Read every value below as a machine-learned estimate of what the stated method would give, not as a calculation or measurement. Some random noise has been added.

The estimated hybrid DFT (HSE06) number for the total binding energy (fully separated minus clustered, neutral charge states throughout) of the vacancy-dopant cluster Al3SV in diamond cubic Si (Fd-3m) is about 6.3 eV.
Here the neutral-interstitial binding energy for Nb at an interstitial site added to the vacancy-dopant cluster P4V in silicon-I is given by estimated hybrid DFT (HSE06) as 1.6 eV.
For reference, the estimated hybrid DFT (HSE06) Eb (neutral defects, energy cost of separating the pair) for substitutional Cd on the Ge site neighboring interstitial Fe (Cd(Ge)–Fe(i)) in zinc-blende GeSi (F-43m, an ordered alloy) is about 1.5 eV.
For the O_Ge–Pd_Ge pair in zinc blende Si0.5Ge0.5 (ordered alloy structure), estimated hybrid DFT (HSE06) gives the E_bind for neutral defects (positive if bound) as 1.2 eV.
Going by estimated hybrid DFT (HSE06), the binding energy (positive if they attract) (between neutral defects) for the Hf_Si–In_Ge pair in zinc-blende SiGe (an ordered alloy) should be about -0.03 eV.
This section concerns the complex formed when an extra C atom between lattice sites joins the vacancy-dopant cluster In3V in diamond cubic Si, whose capture energy (drop in energy on adding one neutral interstitial to the neutral cluster) in estimated hybrid DFT (HSE06) is 3.6 eV.
Note on a nickel substitutional next to an yttrium substitutional in diamond cubic Si: binding energy E_b (energy cost of separating the pair) for neutral defects with estimated hybrid DFT (HSE06) is 2.0 eV.
For a Ge_Si-Mg_Si pair in silicon-I, the E_b (neutral defects, energy cost of separating the pair) at the estimated hybrid DFT (HSE06) level of theory is 0.05 eV.
